Estimates from a network trained on simulations for real and hypothetical materials.

an ML model of a dielectric-dependent hybrid + SOC run on Sr₀.₅Ca₀.₅Hf₀.₅Sn₀.₅O₃–SrSnO₃ heterointerface, (001) orientation, at the in-plane lattice constant of BaHf₀.₂₅Ti₀.₇₅O₃ (remark: this method failed a lab check) finished: conduction band discontinuity ΔE_c (positive if higher in the second layer) = -2.43 eV
an ML model of a dielectric-dependent hybrid + SOC run on SrHf₀.₅Sn₀.₅O₃–SrHfO₃ heterointerface, (001) orientation, at the in-plane lattice constant of NdScO₃ (remark: this method failed a lab check) finished: conduction band discontinuity ΔE_c (positive if higher in the second layer) = -0.27 eV
an ML model of a dielectric-dependent hybrid + SOC run on K₀.₅Ag₀.₅Ta₀.₅Nb₀.₅O₃–Ba₀.₅Sr₀.₅TiO₃ heterointerface, (001) orientation, at the in-plane lattice constant of LaAl₀.₇₅Ga₀.₂₅O₃ (remark: this method failed a lab check) finished: conduction band discontinuity ΔE_c (positive if higher in the second layer) = 0.29 eV
an ML model of a dielectric-dependent hybrid + SOC run on La₀.₅Bi₀.₅InO₃–SrSnO₃ heterointerface, (001) orientation, at the in-plane lattice constant of LaIn₀.₅Lu₀.₅O₃ (remark: this method failed a lab check) finished: conduction band discontinuity ΔE_c (positive if higher in the second layer) = -1.24 eV
an ML model of a dielectric-dependent hybrid + SOC run on NaSbO₃–Na₀.₅Ag₀.₅Nb₀.₂₅Sb₀.₇₅O₃ heterointerface, (001) orientation, at the in-plane lattice constant of LaAl₀.₂₅Sc₀.₇₅O₃ (remark: this method failed a lab check) finished: conduction band discontinuity ΔE_c (positive if higher in the second layer) = 0.67 eV
an ML model of a dielectric-dependent hybrid + SOC run on AgTa₀.₂₅Nb₀.₇₅O₃–KNbO₃ heterointerface, (001) orientation, at the in-plane lattice constant of LaScO₃ (remark: this method failed a lab check) finished: conduction band discontinuity ΔE_c (positive if higher in the second layer) = -0.09 eV
an ML model of a dielectric-dependent hybrid + SOC run on PbHfO₃–Ba₀.₅Sr₀.₅ZrO₃ heterointerface, (001) orientation, at the in-plane lattice constant of K₀.₅Ag₀.₅TaO₃ (remark: this method failed a lab check) finished: conduction band discontinuity ΔE_c (positive if higher in the second layer) = 1.30 eV
an ML model of a dielectric-dependent hybrid + SOC run on Sr₀.₅Ca₀.₅HfO₃–SrTiO₃ heterointerface, (001) orientation, at the in-plane lattice constant of KNbO₃ (remark: this method failed a lab check) finished: conduction band discontinuity ΔE_c (positive if higher in the second layer) = -2.30 eV
an ML model of a dielectric-dependent hybrid + SOC run on β-Ga₂O₃–β-Al₀.₂₅In₀.₅Ga₁.₂₅O₃ heterointerface, (2̄01) orientation, at the in-plane lattice constant of β-Al₁.₅In₀.₅O₃ (remark: this method failed a lab check) finished: conduction band discontinuity ΔE_c (positive if higher in the second layer) = 0.02 eV
an ML model of a dielectric-dependent hybrid + SOC run on β-AlIn₀.₂₅Ga₀.₇₅O₃–β-Al₁.₅Ga₀.₅O₃ heterointerface, (2̄01) orientation, at the in-plane lattice constant of β-Ga₂O₃ (remark: this method failed a lab check) finished: conduction band discontinuity ΔE_c (positive if higher in the second layer) = 0.55 eV
an ML model of a dielectric-dependent hybrid + SOC run on β-Al₁.₅In₀.₂₅Ga₀.₂₅O₃–β-Al₁.₂₅Ga₀.₇₅O₃ heterointerface, (001) orientation, at the in-plane lattice constant of β-Al₀.₅Ga₁.₅O₃ (remark: this method failed a lab check) finished: conduction band discontinuity ΔE_c (positive if higher in the second layer) = 0.25 eV
an ML model of a dielectric-dependent hybrid + SOC run on SrSnO3/SrZrO3 on AgTaO3(001) (remark: this method failed a lab check) finished: conduction band discontinuity ΔE_c (positive if higher in the second layer) = 1.59 eV
an ML model of a dielectric-dependent hybrid + SOC run on SrSn0.75Ti0.25O3/Sr0.5Ca0.5HfO3 on LaScO3(001) (remark: this method failed a lab check) finished: conduction band discontinuity ΔE_c (positive if higher in the second layer) = 1.38 eV
an ML model of a dielectric-dependent hybrid + SOC run on β-In₀.₂₅Ga₁.₇₅O₃–β-In₀.₅Ga₁.₅O₃ heterointerface, (2̄01) orientation, at the in-plane lattice constant of β-Al₁.₅In₀.₂₅Ga₀.₂₅O₃ (remark: this method failed a lab check) finished: conduction band discontinuity ΔE_c (positive if higher in the second layer) = -0.14 eV
an ML model of a dielectric-dependent hybrid + SOC run on BaHf0.75Ti0.25O3/LaSc0.25In0.75O3 on BaTiO3(001) (remark: this method failed a lab check) finished: conduction band discontinuity ΔE_c (positive if higher in the second layer) = 1.35 eV
an ML model of a dielectric-dependent hybrid + SOC run on β-AlIn₀.₅Ga₀.₅O₃–β-Al₀.₂₅In₀.₅Ga₁.₂₅O₃ heterointerface, (2̄01) orientation, at the in-plane lattice constant of β-Al₀.₂₅In₀.₂₅Ga₁.₅O₃ (remark: this method failed a lab check) finished: conduction band discontinuity ΔE_c (positive if higher in the second layer) = -0.32 eV
an ML model of a dielectric-dependent hybrid + SOC run on KTaO₃–CaTi₀.₇₅Ge₀.₂₅O₃ heterointerface, (001) orientation, at the in-plane lattice constant of SrTiO₃ (remark: this method failed a lab check) finished: conduction band discontinuity ΔE_c (positive if higher in the second layer) = 0.37 eV
an ML model of a dielectric-dependent hybrid + SOC run on β-Al₁.₅Ga₀.₅O₃–β-Ga₂O₃ heterointerface, (010) orientation, at the in-plane lattice constant of β-Ga₂O₃ (remark: this method failed a lab check) finished: conduction band discontinuity ΔE_c (positive if higher in the second layer) = -1.45 eV
an ML model of a dielectric-dependent hybrid + SOC run on Sr₀.₅Pb₀.₅Zr₀.₂₅Ge₀.₇₅O₃–K₀.₅Na₀.₅SbO₃ heterointerface, (001) orientation, at the in-plane lattice constant of SrTiO₃ (remark: this method failed a lab check) finished: conduction band discontinuity ΔE_c (positive if higher in the second layer) = -2.61 eV
an ML model of a dielectric-dependent hybrid + SOC run on PbTiO₃–K₀.₅Ag₀.₅SbO₃ heterointerface, (001) orientation, at the in-plane lattice constant of Ba₀.₅Ca₀.₅HfO₃ (remark: this method failed a lab check) finished: conduction band discontinuity ΔE_c (positive if higher in the second layer) = -1.81 eV
an ML model of a dielectric-dependent hybrid + SOC run on Sr₀.₅Pb₀.₅HfO₃–La₀.₅Y₀.₅ScO₃ heterointerface, (001) orientation, at the in-plane lattice constant of La₀.₅Bi₀.₅InO₃ (remark: this method failed a lab check) finished: conduction band discontinuity ΔE_c (positive if higher in the second layer) = 1.12 eV
an ML model of a dielectric-dependent hybrid + SOC run on NaNbO3/PbTi0.5Ge0.5O3 on NdScO3(001) (remark: this method failed a lab check) finished: conduction band discontinuity ΔE_c (positive if higher in the second layer) = 0.75 eV
an ML model of a dielectric-dependent hybrid + SOC run on KNb₀.₅Sb₀.₅O₃–PbTi₀.₅Ge₀.₅O₃ heterointerface, (001) orientation, at the in-plane lattice constant of KNbO₃ (remark: this method failed a lab check) finished: conduction band discontinuity ΔE_c (positive if higher in the second layer) = -0.07 eV
an ML model of a dielectric-dependent hybrid + SOC run on KNbO₃–BiAl₀.₂₅Sc₀.₇₅O₃ heterointerface, (001) orientation, at the in-plane lattice constant of Ba₀.₅Pb₀.₅Hf₀.₂₅Sn₀.₇₅O₃ (remark: this method failed a lab check) finished: conduction band discontinuity ΔE_c (positive if higher in the second layer) = 0.95 eV